These calculated values have been blurred a little, so none is exact

W at a site normally held by Hf paired with Sr at a site normally held by Hf at nearest-neighbour distance in monoclinic HfO2 (P21/c) was studied in approximate HSE06, where its binding energy for E_F pinned at mid-gap equals 1.8 eV.

Within approximate HSE06, the Zr_Ga-V_Ga complex in β-Ga2O3 (C2/m) (remark: Zr_Ga–v_Ga(+2) can rearrange into a lower defect; the host may rearrange around Zr_Ga–v_Ga(+2); Zr_Ga–v_Ga can rearrange into a lower defect; v_Ga(+1) can rearrange into a lower defect; the host may rearrange around v_Ga(+1); v_Ga can rearrange into a lower defect) is found to have a complex binding energy for total charge +2 of -0.57 eV.

Within approximate HSE06, a single Ge atom replacing Zr and the C-on-O substitution side by side in monoclinic ZrO2 is found to have a binding energy with pair and constituents neutral of 2.54 eV.

Within approximate HSE06, one Be atom in place of a host Al atom immediately neighbouring Sc substituting for Al in wurtzite AlN is found to have a neutral-state association energy of 0.48 eV.

Within approximate HSE06, C substituting for Si immediately neighbouring one C atom in place of a host Si atom in alpha-quartz SiO2 (P3221) (remark: the host may rearrange around C_Si–C_Si(-2); some electrons of C_Si–C_Si(-2) may be the host's own; some electrons of C_Si(-2) may be the host's own; the host may rearrange around C_Si(-2)) is found to have a binding energy (positive if they attract) (C_Si(-2) + C_Si(0) → C_Si–C_Si(-2)) of 1.92 eV.

Within approximate HSE06, the La-on-Al substitution in the first coordination shell of one H atom in an interstitial position in alpha-Al2O3 (remark: the host may rearrange around La_Al–H_i(+3)) is found to have a defect-pair binding energy for La_Al(+2) + H_i(+1) → La_Al–H_i(+3) of -0.08 eV.

The 1NN complex of the C_i defect with a single Si atom replacing C in 4H-SiC was studied in approximate HSE06 (remark: Si_C–C_i(+2) has rearranged away from the named sites), where its binding energy (positive if they attract) (Si_C(0) + C_i(+2) → Si_C–C_i(+2)) equals 2.84 eV.

C on Si's site next to interstitial Ni in diamond cubic Si (Fd-3m) was studied in approximate HSE06, where its binding energy (positive if they attract) (between neutral defects) equals -0.14 eV.